Surrogate-model predictions

monoclinic HfO2 (P21/c), Ta on Hf's site next to interstitial Ni by estimated HSE06 hybrid DFT => Eb for (Ta_Hf–Ni_i)^+2 formed from Ta_Hf^+1 + Ni_i^+1 (> 0 is attractive) -0.16 eV
alpha-Al2O3 (R-3c), Y on Al's site next to Zr on Al's site by ML-HSE06 hybrid DFT (remark: shallow levels aren't counted) => (0/-1) thermodynamic transition level above the valence band edge 6.99 eV